Estimates for ideal, clean interfaces

surrogate r2SCAN+rVV10 gives the cubic YPd3 (110)/tetragonal MnF2 (100) interface (remark: this method failed a lab check: work of separation) a work of separation of 1.61 J/m².
surrogate r2SCAN+rVV10 predicts that the cubic GaAs (111)A/trigonal CaMg2Sb2 (0001) interface has a work of separation of 0.94 J/m².
surrogate r2SCAN+rVV10 predicts that the cubic ZnAl2O4 (111)/tetragonal Cu2CdSnS4 (103) interface has a work of separation of 1.9 J/m².
surrogate r2SCAN+rVV10 predicts that the Cu3Au-type VIr3 (111)/hexagonal TiB2 (0001) interface has a work of separation of 6.37 J/m².
surrogate r2SCAN+rVV10 gives the cubic ScAl3 (110)/tetragonal Nb4O5 (100) interface a work of separation of 2.64 J/m².
surrogate r2SCAN+rVV10 gives the B1 HoS (100)/monoclinic ScTaO4 (110) interface (remark: this method failed a lab check: work of separation) a work of separation of 1.22 J/m².
surrogate r2SCAN+rVV10 predicts that the orthorhombic Ti6Ge5 (110)/cubic Ir (111) interface has a work of separation of 5.29 J/m².
surrogate r2SCAN+rVV10 gives the cubic SrPd2 (111)/B2 PrCd (111) interface a work of separation of 2.56 J/m².
surrogate r2SCAN+rVV10 gives the tetragonal Pd4S (110)/face-centered cubic Rh (110) interface a work of separation of 4.24 J/m².
surrogate r2SCAN+rVV10 gives Pnma YCuS2(001) on R-3m KYS2(0001) a work of separation of 0.62 J/m².
surrogate r2SCAN+rVV10 gives the B2 SmRh (110)/cubic GaN (110) interface (remark: this method failed a lab check: work of separation) a work of separation of 2.5 J/m².
surrogate r2SCAN+rVV10 predicts that the rhombohedral B13C2 (01-15)/cubic ScSb (100) interface has a work of separation of 2.03 J/m².
surrogate r2SCAN+rVV10 predicts that Pm-3m RuAl(100) on P21/c Pd7Se2(10-1) has a work of separation of 3.93 J/m².
surrogate r2SCAN+rVV10 gives the orthorhombic Ni2Si (101)/rhombohedral Ge4As2Te7 (0001) interface (remark: this method failed a lab check: work of separation) a work of separation of 1.35 J/m².
surrogate r2SCAN+rVV10 predicts that the Mo-ended A15-structured Mo3Si (001)/Rh (001) interface (remark: this method has passed no lab check, and failed one on pairs that react) has a work of separation of 5.42 J/m².
surrogate r2SCAN+rVV10 predicts that the hexagonal Ru2B3 (10-12)/tetragonal Nb4N5 (100) interface has a work of separation of 2.98 J/m².
surrogate r2SCAN+rVV10 gives the X2 oxyorthosilicate-structured Y2SiO5 (001)/Sb (0001) interface (remark: this method failed a lab check: a work of adhesion's change between two substrates) a work of separation of 0.39 J/m².
surrogate r2SCAN+rVV10 gives the hexagonal V2AlC (10-10)/cubic LaP (100) interface (remark: this method failed a lab check: work of separation) a work of separation of 1.33 J/m².
surrogate r2SCAN+rVV10 gives the full-Heusler Co2MnGe (111)/tetragonal Ba3In2O6 (001) interface (remark: this method failed a lab check: work of separation) a work of separation of 1.5 J/m².
surrogate r2SCAN+rVV10 predicts that the orthorhombic FeB (110)/chalcopyrite CuAlTe2 (001) interface (remark: this method failed a lab check: work of separation) has a work of separation of 1.36 J/m².
surrogate r2SCAN+rVV10 gives the orthorhombic TiGe2 (010)/cubic FeNi3 (110) interface a work of separation of 3.62 J/m².
surrogate r2SCAN+rVV10 predicts that Pm-3m NbO(110) on Fm-3m SnF3(110) (remark: this method failed a lab check: work of separation) has a work of separation of 2.23 J/m².
surrogate r2SCAN+rVV10 predicts that the monoclinic BiVO4 (110)/cubic Rb2O (110) interface has a work of separation of 1.33 J/m².
surrogate r2SCAN+rVV10 gives the CsCl-type ErMg (100)/tetragonal WSi2 (001) interface a work of separation of 3.86 J/m².